# Approximate values from a learned model for real and hypothetical materials (not simulated directly)

formula, space group, case, functional, remark, ionization energy [eV]
Ra3NiNb2O9, P-3m1, "(0001) surface, from the bulk band edges", ML-r2SCAN, -, 4.5
As2Cu, "P21/c, monoclinic", "(001)-oriented surface, from the bulk band edges", ML-r2SCAN, -, 4.8
tungsten disulphide, "P-6m2, hexagonal", "(0001)-oriented surface, from the bulk band edges", ML-HSE06, -, 5.5
AlMgO4Sc, "P21/m, monoclinic", "(100)-oriented surface, from the bulk band edges", ML-HSE06, -, 7.1
calcium heptafluorotantalate, "P21/m, monoclinic", "(100)-oriented surface, from the bulk band edges", ML-HSE06, -, 11.3
MgNSbTh, "P4/nmm, tetragonal", "(111)-oriented surface, from the bulk band edges", ML-HSE06, -, 4.0
Na2SeS3, Cc, "(010) surface, from the bulk band edges", ML-HSE06, -, 5.8
CaFMnP, "P4/nmm, tetragonal", "(101)-oriented surface, from the bulk band edges", ML-HSE06, -, 4.4
CaCrF5, C2/c, "(001) surface, from the bulk band edges", ML-r²SCAN+U, -, 7.2
lithium stannate, "C2/m, monoclinic", "(100)-oriented surface, from the bulk band edges", ML-r²SCAN+rVV10, -, 6.4
S2TlTm, "R-3m, rhombohedral", "(0001)-oriented surface, from the bulk band edges", ML-HSE06, 4f levels left out, 4.1
Ga2O12Se4Zn, "Pc, monoclinic", "(110)-oriented surface, from the bulk band edges", ML-r²SCAN+U, -, 7.6